A15 Cr3Ge, Cr vacancy hopping, path: the easiest by ML-r2SCAN on a learned potential's paths → migration barrier 1.0 eV
MgZn3W4O16 in P2, Mg hopping between interstitial positions, ion charge: 2, path: the easiest by ML-HSE06 on a learned potential's paths → migration barrier 1.3 eV
ScAl2 in I41/amd, Al vacancy hopping, path: the easiest by ML-r2SCAN on a learned potential's paths → migration barrier 0.7 eV
RbTlCdSe3 in Cc, Se vacancy hopping, path: the easiest by ML-HSE06 on a learned potential's paths → migration barrier 0.7 eV
CaS in Cc, Ca migration by the interstitial mechanism, charge: 2, path: the easiest by ML-r2SCAN+rVV10 on a learned potential's paths → migration barrier 0.7 eV
YTa3O9 in P21/m, Y vacancy hopping, ion charge: 3, path: the easiest by ML-HSE06 on a learned potential's paths → migration barrier 3.6 eV
Ga2Cu3Bi2Sb2O14 in P-1, Cu hopping between interstitial positions, ion charge: 2, path: the easiest by ML-r2SCAN on a learned potential's paths → migration barrier 0.9 eV
Li4VNb3O12 in P-1, Li vacancy hopping, ion charge: 1, path: the easiest by ML-HSE06 on a learned potential's paths → migration barrier 1.0 eV
silver oxide (Ag2O) in Pn-3m, Ag vacancy hopping, ion charge: 1, path: the easiest by ML-r2SCAN on a learned potential's paths → migration barrier 0.2 eV
Cs3LiCuO8 in C2/m, O migration by the interstitial mechanism, path: the easiest by ML-r2SCAN+rVV10 on a learned potential's paths → migration barrier 0.9 eV
Hf3N in P6322, N vacancy hopping, path: the easiest by ML-r2SCAN on a learned potential's paths → migration barrier 2.9 eV
Ba2TiS4 in P2/m, Ba vacancy hopping, ion charge: 2, path: the easiest by ML-HSE06 on a learned potential's paths → migration barrier 0.8 eV
PbY2O4 in Pnma, Pb hopping between interstitial positions, ion charge: 2, path: the easiest by ML-r2SCAN on a learned potential's paths → migration barrier 0.3 eV
antimony trisulfide (Sb2S3) in Pnma, S vacancy hopping, ion charge: -2, path: the easiest by ML-r2SCAN+rVV10 on a learned potential's paths → migration barrier 0.6 eV
Co3AuSi8 in Pm-3m, Si hopping between interstitial positions, path: the easiest by ML-r2SCAN on a learned potential's paths → migration barrier 1.4 eV
Ba2ZnP2 in Ibam, Zn hopping between interstitial positions, ion charge: 2, path: the easiest by ML-HSE06 on a learned potential's paths → migration barrier 0.8 eV
TmCuTe2 in P3m1, Te hopping between interstitial positions, path: the easiest by ML-r2SCAN+rVV10 on a learned potential's paths → migration barrier 0.3 eV
W3N2 in R-3m, N migration by the interstitial mechanism, path: the easiest by ML-r2SCAN on a learned potential's paths → migration barrier 2.2 eV
Ba5Ta4O15 in P-3c1, Ba hopping between interstitial positions, ion charge: 2, path: the easiest by ML-r2SCAN on a learned potential's paths → migration barrier 0.5 eV
Y2Hf2N3 in C2/m, N hopping between interstitial positions, path: the easiest by ML-r2SCAN on a learned potential's paths → migration barrier 1.1 eV
Co3SnC in Pm-3m, C vacancy hopping, path: the easiest by ML-r2SCAN on a learned potential's paths → migration barrier 2.9 eV
MgPdTeO6 in P42nm, Mg hopping between interstitial positions, ion charge: 1, path: the easiest by ML-HSE06 on a learned potential's paths → migration barrier 1.0 eV
BaSrHf2O6 in Fm-3m, Hf vacancy hopping, ion charge: 1, path: the easiest by ML-HSE06 on a learned potential's paths → migration barrier 3.6 eV
Al2O(TeO3)2 in P-3m1, Al vacancy hopping, ion charge: 3, path: the easiest by ML-r2SCAN on a learned potential's paths → migration barrier 1.9 eV
NaNi3(CO3)4 in R32, O hopping between interstitial positions, path: the easiest by ML-r2SCAN+U on a learned potential's paths → migration barrier 0.7 eV
In8Te9 in R-3m, Te migration by the vacancy mechanism, path: the easiest by ML-r2SCAN+rVV10 on a learned potential's paths → migration barrier 1.3 eV
NaLiZnTe2 in P3m1, Te hopping between interstitial positions, path: the easiest by ML-r2SCAN+rVV10 on a learned potential's paths → migration barrier 0.2 eV
silica (SiO2) in Cm, O vacancy hopping, ion charge: -2, path: the easiest by ML-r2SCAN on a learned potential's paths → migration barrier 0.9 eV
La3TaO7 in Cmcm, La migration by the vacancy mechanism, charge: 3, path: the easiest by ML-r2SCAN on a learned potential's paths → migration barrier 1.9 eV
La2AlSb3 in I-4m2, Sb hopping between interstitial positions, path: the easiest by ML-r2SCAN+rVV10 on a learned potential's paths → migration barrier 0.4 eV
zirconium digermanide (ZrGe2) in Cmcm, Ge vacancy hopping, path: the easiest by ML-r2SCAN on a learned potential's paths → migration barrier 0.3 eV
MnHf3N4 in I4/mmm, N hopping between interstitial positions, path: the easiest by ML-r2SCAN on a learned potential's paths → migration barrier 1.0 eV